Machine-learning estimates, not calculations

1. monoclinic HfO2, N at an O site paired with a missing O atom: estimated HSE06 (remark: shallow levels aren't counted) position of the +1/0 level above the VBM 4.04 eV
2. θ-alumina in C2/m, #12, complex formed by an Al-on-O antisite and a vanadium interstitial defect: ML-predicted DFT-HSE06 (remark: shallow levels aren't counted) charge-state transition level (2+/4+) referenced to the VBM 2.55 eV
3. 3C-SiC, Ba on C's site next to N on Si's site: estimated HSE06 (remark: shallow levels aren't counted) ε(+1/0) − E_V 1.15 eV
4. β-Ga2O3, complex of C in place of one O atom and Fe in place of one Ga atom: surrogate HSE06 (remark: shallow levels aren't counted) transition level above valence band (+5/+4) 0.83 eV